Rough figures, taken from calculations and perturbed at random

approximate HSE06 gives S on O's site next to interstitial Li in β-Ga2O3 in C2/m (remark: S_O–Li_i(+5) may not be converged; S_O(+4) may not be converged; the host may rearrange around S_O(+4)) a complex binding energy for total charge +5 of -1.01 eV.